Predictions of a model fitted to DFT (not calculations):

| Formula | Functional | Remark | Result |
|---|---|---|---|
| junction between Si and Si1−xGex (x = 0.9375) on Si0.9375Ge0.0625(001) | ML-HSE06 + spin-orbit coupling | this method failed a lab check | conduction band offset ΔE_c (positive if lower in Si) 0.40 eV |
| junction between InxGa1−xAs (x = 0.5625) and Ge on Si0.1875Ge0.8125(001) | ML-HSE06 + spin-orbit coupling | this method failed a lab check | conduction band offset ΔE_c (positive if lower in In0.5625Ga0.4375As) 0.39 eV |
| junction between Si1−xGex (x = 0.125) and Si1−xGex (x = 0.53125) on Si0.25Ge0.75(110) | ML-HSE06 + spin-orbit coupling | this method failed a lab check | conduction band offset ΔE_c (positive if lower in Si0.875Ge0.125) 0.27 eV |
| junction between InAs and In0.4375Al0.5625As0.5Sb0.5 on GaAs(001) | ML-HSE06 + spin-orbit coupling | this method failed a lab check | conduction band offset ΔE_c (positive if lower in InAs) 0.76 eV |